# Predictions of a model fitted to DFT for real and hypothetical materials

formula  theory  remark  result
Al₀.₃₇₅Ga₀.₆₂₅As₀.₈₇₅Sb₀.₁₂₅/Al₀.₀₆₂₅Ga₀.₉₃₇₅As₀.₇₅Sb₀.₂₅ heterojunction, coherently strained to (001)-oriented In₀.₂₅Al₀.₇₅P  ML-HSE06 + spin-orbit coupling  this method failed a lab check  conduction band discontinuity ΔEc (positive if higher in Al₀.₀₆₂₅Ga₀.₉₃₇₅As₀.₇₅Sb₀.₂₅) -0.11 eV
InAs/MgTe heterojunction, coherently strained to (110)-oriented In₀.₁₈₇₅Al₀.₁₈₇₅Ga₀.₆₂₅As  ML-HSE06 + spin-orbit coupling  this method failed a lab check  conduction band discontinuity ΔEc (positive if higher in MgTe) 0.94 eV
GaAs0.375P0.625/GaAs0.5625P0.4375 on In0.3125Ga0.6875P(110)  ML-HSE06 + spin-orbit coupling  this method failed a lab check  conduction band discontinuity ΔEc (positive if higher in GaAs₀.₅₆₂₅P₀.₄₃₇₅) -0.02 eV
In₀.₇₅Ga₀.₂₅As₀.₅₆₂₅P₀.₄₃₇₅/InGaP (81.25% In) heterojunction, coherently strained to (110)-oriented AlP  ML-HSE06 + spin-orbit coupling  this method failed a lab check  conduction band discontinuity ΔEc (positive if higher in In₀.₈₁₂₅Ga₀.₁₈₇₅P) 0.21 eV
GaSb/HgCdTe (12.5% Hg) heterojunction, coherently strained to (001)-oriented CdTe  ML-HSE06 + spin-orbit coupling  this method failed a lab check  conduction band discontinuity ΔEc (positive if higher in Hg₀.₁₂₅Cd₀.₈₇₅Te) 0.25 eV
ZnCdTe (87.5% Zn)/Si₀.₇₁₈₇₅Ge₀.₁₈₇₅Sn₀.₀₉₃₇₅ heterojunction, coherently strained to (110)-oriented GaSb  ML-HSE06 + spin-orbit coupling  this method failed a lab check  conduction band discontinuity ΔEc (positive if higher in Si₀.₇₁₈₇₅Ge₀.₁₈₇₅Sn₀.₀₉₃₇₅) -1.35 eV
AlAsP (68.75% P)/AlP heterojunction, coherently strained to (001)-oriented In₀.₆₈₇₅Ga₀.₃₁₂₅P  ML-HSE06 + spin-orbit coupling  this method failed a lab check  conduction band discontinuity ΔEc (positive if higher in AlP) -0.09 eV
In₀.₁₈₇₅Al₀.₈₁₂₅As₀.₈₇₅Sb₀.₁₂₅/Hg₀.₃₇₅Cd₀.₆₂₅S₀.₃₇₅Se₀.₆₂₅ heterojunction, coherently strained to (001)-oriented InP  ML-HSE06 + spin-orbit coupling  this method failed a lab check  conduction band discontinuity ΔEc (positive if higher in Hg₀.₃₇₅Cd₀.₆₂₅S₀.₃₇₅Se₀.₆₂₅) -1.28 eV